Properties predicted by machine learning for materials that may not exist

ML-r2SCAN with spin–orbit coupling predicts that MgZn2CuO4 [Cmce] has a hole-band spin splitting of 0.00 meV. ML-r2SCAN with spin–orbit coupling gives monoclinic LaN3W [C2/m] a hole-band spin splitting of 0.00 meV. ML-r2SCAN with spin–orbit coupling gives monoclinic F5H2SbTe [P21] a hole-band spin splitting of 2.82 meV. ML-r2SCAN with spin–orbit coupling gives Ba2Hf3Se8 [C2/m] a hole-band spin splitting of 0.00 meV. ML-r2SCAN with spin–orbit coupling predicts that rhombohedral N3ScW [R3c] has a hole-band spin splitting of 25.42 meV. ML-r2SCAN with spin–orbit coupling gives rhombohedral Br6CdLi2Pb [R3] a hole-band spin splitting of 37.05 meV. ML-r2SCAN with spin–orbit coupling predicts that monoclinic C10H18N2O3 [P21] has a hole-band spin splitting of 0.01 meV. ML-r2SCAN with spin–orbit coupling predicts that monoclinic AsBa3Cs3PSb [P21/c] has a hole-band spin splitting of 0.00 meV. ML-r2SCAN with spin–orbit coupling gives triclinic CaLaNbO13Te3 [P1] a hole-band spin splitting of 4.47 meV. ML-r2SCAN with spin–orbit coupling predicts that TiOSe [P213] has a hole-band spin splitting of 0.70 meV. ML-r2SCAN with spin–orbit coupling predicts that orthorhombic O8PbPuSr4 [Pbam] has a hole-band spin splitting of 0.00 meV. ML-r2SCAN with spin–orbit coupling gives monoclinic AlF5Pd [C2/c] a hole-band spin splitting of 0.00 meV. ML-r2SCAN with spin–orbit coupling gives Rb2BePb2S4 [C2/m] a hole-band spin splitting of 0.00 meV. ML-r2SCAN with spin–orbit coupling gives C18H12Br2Se4 [P21/c] a hole-band spin splitting of 0.00 meV. ML-r2SCAN with spin–orbit coupling predicts that Rb3TlLa2Te6 [C2/m] has a hole-band spin splitting of 0.00 meV. ML-r2SCAN with spin–orbit coupling gives orthorhombic LuRbSnTe3 [Ibca] a hole-band spin splitting of 0.00 meV. ML-r2SCAN with spin–orbit coupling gives monoclinic AlGaLaN3 [Cc] a hole-band spin splitting of 1.28 meV. ML-r2SCAN with spin–orbit coupling predicts that tetragonal AgCl3KRb [I-4] has a hole-band spin splitting of 0.09 meV. ML-r2SCAN with spin–orbit coupling predicts that monoclinic O18Sb2Sc4Se3 [P21/c] has a hole-band spin splitting of 0.00 meV. ML-r2SCAN with spin–orbit coupling gives trigonal BiO6TaTi [P-31c] a hole-band spin splitting of 0.00 meV. ML-r2SCAN with spin–orbit coupling gives Ge3H29C19N6O16 [R-3] a hole-band spin splitting of 0.00 meV. ML-r2SCAN with spin–orbit coupling gives C9H14Cl3MgN [Ama2] a hole-band spin splitting of 0.01 meV. ML-r2SCAN with spin–orbit coupling predicts that triclinic C11H12ClSiO4 [P-1] has a hole-band spin splitting of 0.00 meV. ML-r2SCAN with spin–orbit coupling gives rhombohedral Ca3GeSe4 [R-3c] a hole-band spin splitting of 0.00 meV. ML-r2SCAN with spin–orbit coupling predicts that trigonal CoH6K2Li [P-3m1] has a hole-band spin splitting of 0.00 meV. ML-r2SCAN with spin–orbit coupling predicts that monoclinic C2H8N2O7V2Cd2 [P21] has a hole-band spin splitting of 0.64 meV. ML-r2SCAN with spin–orbit coupling predicts that tetragonal Cs4O4Os [I4/m] has a hole-band spin splitting of 0.00 meV. ML-r2SCAN with spin–orbit coupling gives monoclinic C24H16N2 [Cm] a hole-band spin splitting of 0.00 meV. ML-r2SCAN with spin–orbit coupling gives orthorhombic La2O4SeSi [Pbcm] a hole-band spin splitting of 0.00 meV. ML-r2SCAN with spin–orbit coupling predicts that trigonal Br9CaCs3Pb2 [P-3m1] has a hole-band spin splitting of 0.00 meV. ML-r2SCAN with spin–orbit coupling predicts that ZnAl3ZrN5 [P63mc] has a hole-band spin splitting of 0.07 meV. ML-r2SCAN with spin–orbit coupling gives monoclinic N4O12Sn [P21/c] a hole-band spin splitting of 0.00 meV.